The following values are all machine-learning estimates of the named functional's results, rather than calculations or measurements. Some random noise has been added.

The estimated HSE06 hybrid DFT value of the E_bind (neutral defects, > 0 is attractive) for zinc on the titanium site neighboring the silver interstitial in anatase (TiO2) is 3.5 eV.
What does estimated HSE06 hybrid DFT give for the binding energy (positive if they attract) (between neutral defects) of the Sb-Zn pair (Sb_{Si}–Zn_{Si}) in 4H-SiC (P63mc, no. 186)? 3.2 eV.
As for a Ta–Zn defect pair (Ta_In–Zn_i) in CuAu-type In0.5Ga0.5As (an ordered alloy), the pair binding energy (neutral defects, > 0 is attractive) with estimated HSE06 hybrid DFT comes out at 1.1 eV.
What does estimated HSE06 hybrid DFT give for the complex binding energy (energy released on pairing) for neutral pair from neutral constituents of the Sc_Al–H_O pair in theta-aluminum oxide? about 0.05 eV.
The estimated HSE06 hybrid DFT binding energy (positive if they attract) (between neutral defects) for N on O's site next to interstitial S in rutile TiO2 (P42/mnm) is 1.7 eV.
For B on In's site next to Ta on Ga's site in CuAu-I ordered InGaAs2 (P-4m2, an ordered alloy), the binding energy of the complex for neutral defects (positive means attraction) at the estimated HSE06 hybrid DFT level of theory is 0.1 eV.
We consider a bismuth–zinc defect pair (Bi_O–Zn_i) in rhombohedral AlLaO3, for which the estimated HSE06 hybrid DFT binding energy E_b (energy cost of separating the pair) for neutral pair from neutral constituents is 3.86 eV.
As for the (Be_In + N_P) complex in indium phosphide (InP), the binding energy (positive if they attract) (between neutral defects) with estimated HSE06 hybrid DFT comes out at about -0.24 eV.
Estimated HSE06 hybrid DFT puts the E_bind for neutral pair from neutral constituents (energy released on pairing) for interstitial Pt next to interstitial Ta in anatase TiO2 (I41/amd) at about -0.01 eV.
Going by estimated HSE06 hybrid DFT, the binding energy E_b for neutral defects (isolated defects minus complex) for Al-site Mo complexed with an interstitial F atom in θ-Al2O3 (C2/m, #12) should be 3.3 eV.
What does estimated HSE06 hybrid DFT give for the complex binding energy for neutral defects (isolated defects minus complex) of substitutional Si on the F site complexed with substitutional As on the Ca site in CaF2 (Fm-3m)? 5.33 eV.
The estimated HSE06 hybrid DFT number for the pair binding energy (energy of the isolated neutral defects minus that of the neutral pair) of a defect pair in single-layer WSe2 with N substituting for Se next to Si on the Se sublattice is about 0.6 eV.
Applied to a complex of hydrogen at an interstitial site and substitutional zirconium on the hafnium site in hafnium(IV) oxide (Pca2_1), estimated HSE06 hybrid DFT gives the pair binding energy (neutral pair from neutral constituents, positive = bound) as about 1.3 eV.
Question: For a nearest-neighbor Ba_La–Va_La pair in rhombohedral LaAlO₃, what is the binding energy (positive if they attract) (between neutral defects) in estimated HSE06 hybrid DFT? Answer: -0.85 eV.
